## amorphous Al0.6Ti0.4O1.7 on monolayer WSe2
ML-r2SCAN with hybrid band edges results
remark: a learned potential made the glass; this method failed a lab check
electron barrier: 0.4 eV

## film of amorphous Al₀.₅Sm₀.₅O₀.₉₁N₀.₃₉ on GaN
ML-r2SCAN with hybrid band edges results
remark: a learned potential made the glass; this method failed a lab check; 4f levels left out
electron barrier: 1.3 eV

## amorphous Ga0.6Y0.4O1.5 on 4H-SiC
ML-r2SCAN with hybrid band edges results
remark: a learned potential made the glass; this method failed a lab check
electron barrier: -0.4 eV

## film of amorphous Ga₀.₆Nb₀.₄O₁.₉ on 4H-SiC
ML-r2SCAN with hybrid band edges results
remark: a learned potential made the glass; this method failed a lab check
electron barrier: 0.0 eV

## film of amorphous Y₀.₉Zr₀.₁O₁.₅₅ on GaN
ML-r2SCAN with hybrid band edges results
remark: a learned potential made the glass; this method failed a lab check
electron barrier: 1.4 eV

## film of amorphous Zr₀.₉P₀.₁O₂.₀₅ on SiGe
ML-r2SCAN with hybrid band edges results
remark: a learned potential made the glass; this method failed a lab check
electron barrier: 1.7 eV

## film of amorphous Sc₀.₅Sn₀.₅O₁.₅N₀.₁₇ on GaN
ML-r2SCAN with hybrid band edges results
remark: a learned potential made the glass; this method failed a lab check
electron barrier: -0.1 eV

## amorphous Nd0.6Ti0.4O1.46N0.16 on GaN
ML-r2SCAN with hybrid band edges results
remark: a learned potential made the glass; this method failed a lab check; 4f levels left out
electron barrier: 1.3 eV

## film of amorphous Al₀.₈Sc₀.₂O₀.₉₁N₀.₃₉ on 1L WS₂
ML-r2SCAN with hybrid band edges results
remark: a learned potential made the glass; this method failed a lab check
electron barrier: 1.8 eV

## amorphous Si0.6La0.4O1.8 on Ga2AsP
ML-r2SCAN with hybrid band edges results
remark: a learned potential made the glass; this method failed a lab check
electron barrier: 2.6 eV

## film of amorphous ScTaO₄ on 1L MoTe₂
ML-r2SCAN with hybrid band edges results
remark: a learned potential made the glass; this method failed a lab check
electron barrier: 1.2 eV

## amorphous Sr0.6Nb0.4O2.2 on InP
ML-r2SCAN with hybrid band edges results
remark: a learned potential made the glass; this method failed a lab check
electron barrier: 2.2 eV

## amorphous Lu0.9Ca0.1O1.45 on InGaAs2
ML-r2SCAN with hybrid band edges results
remark: a learned potential made the glass; this method failed a lab check
electron barrier: 2.6 eV

## amorphous Ge0.6Hf0.4O2 on 4H-SiC
ML-r2SCAN with hybrid band edges results
remark: a learned potential made the glass; this method failed a lab check
electron barrier: 0.5 eV

## film of amorphous Ta₀.₇Ca₀.₃O₁.₂₅N₀.₅₃ on GaN
ML-r2SCAN with hybrid band edges results
remark: a learned potential made the glass; this method failed a lab check
electron barrier: 1.0 eV

## amorphous Hf0.6Si0.4O1.22N0.52 on 4H-SiC
ML-r2SCAN with hybrid band edges results
remark: a learned potential made the glass; this method failed a lab check
electron barrier: 1.0 eV

## film of amorphous Ti₀.₉Al₀.₁O₁.₉₅ on 1L WSe₂
ML-r2SCAN with hybrid band edges results
remark: a learned potential made the glass; this method failed a lab check
electron barrier: -0.3 eV

## film of amorphous Si₀.₆Ti₀.₄Se₁.₂₂N₀.₅₂ on 4H-SiC
ML-r2SCAN with hybrid band edges results
remark: a learned potential made the glass; this method failed a lab check
electron barrier: 0.5 eV

## film of amorphous Zr₂Tm₂O₇ on GaN
ML-r2SCAN with hybrid band edges results
remark: a learned potential made the glass; this method failed a lab check; 4f levels left out
electron barrier: 1.5 eV

## film of amorphous SnTiO₄ on 3C-SiC
ML-r2SCAN with hybrid band edges results
remark: a learned potential made the glass; this method failed a lab check
electron barrier: 0.2 eV

## film of amorphous Ga₀.₈Hf₀.₂O₀.₉₇N₀.₄₂ on 4H-SiC
ML-r2SCAN with hybrid band edges results
remark: a learned potential made the glass; this method failed a lab check
electron barrier: -0.8 eV

## film of amorphous P₀.₉Be₀.₁O₂.₃₅ on GaN
ML-r2SCAN with hybrid band edges results
remark: a learned potential made the glass; this method failed a lab check
electron barrier: 4.9 eV

## film of amorphous Nb₀.₈Ti₀.₂Te₂.₀₆N₀.₂₃ on GaN
ML-r2SCAN with hybrid band edges results
remark: a learned potential made the glass; this method failed a lab check
electron barrier: 0.8 eV

## film of amorphous La₀.₉Sr₀.₁O₁.₄₅ on InGaP₂
ML-r2SCAN with hybrid band edges results
remark: a learned potential made the glass; this method failed a lab check
electron barrier: 1.7 eV